Estimates for ideal, clean interfaces

Within ML-estimated r2SCAN+rVV10, Rb₂Se(110) on top of ZrSe₂(0001) is found to have an interfacial work of separation of 0.31 J/m^2.
Within ML-estimated r2SCAN+rVV10, Ir₃Ge₇(100) on top of TiB₂(10-12) is found to have an interfacial work of separation of 3.41 J/m^2.
Within ML-estimated r2SCAN+rVV10, V₃Sb(110) on top of CaO(100) (remark: this method failed a lab check: work of separation) is found to have an interfacial work of separation of 1.95 J/m^2.
Rh(110) on top of Pt₃Ge(211) was studied in ML-estimated r2SCAN+rVV10, where its interfacial work of separation equals 3.97 J/m^2.
Within ML-estimated r2SCAN+rVV10, YCo₅(11-21) on top of RuAs₂(101) (remark: this method failed a lab check: work of separation) is found to have an interfacial work of separation of 3.36 J/m^2.
Within ML-estimated r2SCAN+rVV10, NiAs(10-10) on top of trigonal GeO₂(10-10) (remark: this method failed a lab check: work of separation) is found to have an interfacial work of separation of 1.5 J/m^2.
Within ML-estimated r2SCAN+rVV10, NaMgF₃(001) on top of BaSiN₂(010) is found to have an interfacial work of separation of 0.46 J/m^2.
I41/amd Sn(110) on Fm-3m LaH2(110) was studied in ML-estimated r2SCAN+rVV10, where its interfacial work of separation equals 1.43 J/m^2.